A fitted model's guesses for possibly hypothetical materials:

formula	space group	functional	result
SiLi3	Imma	ML-r2SCAN	average linear thermal expansion coefficient at 300 K 29.5 10⁻⁶/K
Gd2O2S	P-3m1	ML-r2SCAN	average linear thermal expansion coefficient at 300 K 8.6 10⁻⁶/K
In3O3N	P6_3/m	ML-r²SCAN, quasi-harmonic to first order	average linear CTE at 300 K (r2SCAN) 3.7 10⁻⁶/K
HfTe	P-3m1	ML-r²SCAN, quasi-harmonic to first order	average linear CTE at 300 K (r2SCAN) 11.4 10⁻⁶/K
V3Co3C	Fd-3m	ML-r2SCAN	average linear thermal expansion coefficient at 300 K 8.1 10⁻⁶/K
RuSi15B8P8	C2	ML-r²SCAN, quasi-harmonic to first order	average linear CTE at 300 K (r2SCAN) 3.8 10⁻⁶/K
NbVMn2	Pmma	ML-r2SCAN	average linear thermal expansion coefficient at 300 K 11.0 10⁻⁶/K
BSbO4	P4/mmm	ML-r²SCAN, quasi-harmonic to first order	average linear CTE at 300 K (r2SCAN) 4.8 10⁻⁶/K
BiAlO3	R3c	ML-r2SCAN	average linear thermal expansion coefficient at 300 K 8.7 10⁻⁶/K
NaLa5Te8	Cmcm	ML-r2SCAN	average linear thermal expansion coefficient at 300 K 14.9 10⁻⁶/K
ThTa2TiB4	Pmc2_1	ML-r2SCAN	average linear thermal expansion coefficient at 300 K 5.9 10⁻⁶/K
ZnSi2Te5	P-1	ML-r2SCAN	average linear thermal expansion coefficient at 300 K 15.5 10⁻⁶/K
TiTaN2	P-6m2	ML-r²SCAN, quasi-harmonic to first order	average linear CTE at 300 K (r2SCAN) 6.3 10⁻⁶/K
La2Ge2Pb3	C2/m	ML-r²SCAN, quasi-harmonic to first order	average linear CTE at 300 K (r2SCAN) 16.1 10⁻⁶/K
Ra4Ti6O19	I23	ML-r²SCAN, quasi-harmonic to first order	average linear CTE at 300 K (r2SCAN) 10.2 10⁻⁶/K
Th6Zr3Sc5N17	P2_1	ML-r²SCAN, quasi-harmonic to first order	average linear CTE at 300 K (r2SCAN) 8.5 10⁻⁶/K